crystal & symmetry & theory & average interband contribution to Im(ε) in the 800–2500 nm range \\
\hline
monoclinic La2Ni2Ga3 & C2/m & ML-DFT-r2SCAN & 38.5 \\